At the ML-r2SCAN with HSE06 band edges level, the YRh2/InGaP2 (110) interface (remark: this method failed a lab check) shows a barrier height Φ_Bn of 0.7 eV. At the ML-r2SCAN with HSE06 band edges level, the TaPt3/N-terminated diamond (001) interface (remark: this method failed a lab check) shows a barrier height Φ_Bn of 3.4 eV. According to ML-r2SCAN with HSE06 band edges, the Pt5Ga3/silicon (110) interface, with interfacial Pd (remark: this method failed a lab check) has a barrier height Φ_Bn of 0.7 eV. According to ML-r2SCAN with HSE06 band edges, the lanthanum tristannide/InGaAs2 (001) interface (remark: this method failed a lab check) has a barrier height Φ_Bn of -0.4 eV. According to ML-r2SCAN with HSE06 band edges, the ScRu/4H-SiC (0001) interface (remark: this method failed a lab check) has a barrier height Φ_Bn of 1.3 eV. At the ML-r2SCAN with HSE06 band edges level, HfPd3 on AlGaN2(10-10) (remark: this method failed a lab check) shows a barrier height Φ_Bn of 1.8 eV. At the ML-r2SCAN with HSE06 band edges level, the Ti3Au/InAlAs2 (001) interface (remark: this method failed a lab check) shows a barrier height Φ_Bn of 0.5 eV. According to ML-r2SCAN with HSE06 band edges, the Zr3Cu4Si2/zinc telluride (001) interface (remark: this method failed a lab check) has a barrier height Φ_Bn of 1.2 eV. At the ML-r2SCAN with HSE06 band edges level, TaIr on SiGe(001) (remark: this method failed a lab check) shows a barrier height Φ_Bn of 0.7 eV. At the ML-r2SCAN with HSE06 band edges level, the Zr3Au/c-BN (110) interface (remark: this method failed a lab check) shows a barrier height Φ_Bn of 3.1 eV. At the ML-r2SCAN with HSE06 band edges level, ErAs on β-Ga2O3(100) (remark: this method failed a lab check; 4f levels left out) shows a barrier height Φ_Bn of 0.3 eV. According to ML-r2SCAN with HSE06 band edges, the LaPd5/H-terminated diamond (001) interface (remark: this method failed a lab check) has a barrier height Φ_Bn of 3.9 eV. According to ML-r2SCAN with HSE06 band edges, the ScCu2Ga/6H-SiC (0001) interface (remark: this method failed a lab check) has a barrier height Φ_Bn of 1.0 eV. According to ML-r2SCAN with HSE06 band edges, the gallium/diamond (110) interface (remark: this method failed a lab check) has a barrier height Φ_Bn of 4.3 eV. According to ML-r2SCAN with HSE06 band edges, YCu5 on CdS(000-1) (remark: this method failed a lab check) has a barrier height Φ_Bn of 0.1 eV. At the ML-r2SCAN with HSE06 band edges level, the CaPb3/β-Ga2O3 (100) interface (remark: this method failed a lab check) shows a barrier height Φ_Bn of 0.3 eV. At the ML-r2SCAN with HSE06 band edges level, the titanium silicon carbide/AlGaN2 (0001) interface (remark: this method failed a lab check) shows a barrier height Φ_Bn of 2.2 eV. According to ML-r2SCAN with HSE06 band edges, the ZrCr2/boron arsenide (110) interface (remark: this method failed a lab check) has a barrier height Φ_Bn of 1.2 eV. According to ML-r2SCAN with HSE06 band edges, the RhBi/zinc oxide (0001) interface (remark: this method failed a lab check) has a barrier height Φ_Bn of -0.6 eV. According to ML-r2SCAN with HSE06 band edges, the rhodium silicide/gallium arsenide (110) interface (remark: this method failed a lab check) has a barrier height Φ_Bn of 0.7 eV. According to ML-r2SCAN with HSE06 band edges, the TaIr/3C-SiC (001) interface (remark: this method failed a lab check) has a barrier height Φ_Bn of 0.7 eV. At the ML-r2SCAN with HSE06 band edges level, the Sc5Si3/silicon (001) interface, with interfacial Er (remark: this method failed a lab check; 4f levels left out) shows a barrier height Φ_Bn of 0.1 eV. According to ML-r2SCAN with HSE06 band edges, the Yb3Si5/diamond (110) interface (remark: this method failed a lab check) has a barrier height Φ_Bn of 4.2 eV. According to ML-r2SCAN with HSE06 band edges, the Mg2La/β-Ga2O3 (-201) interface (remark: this method failed a lab check) has a barrier height Φ_Bn of -0.3 eV.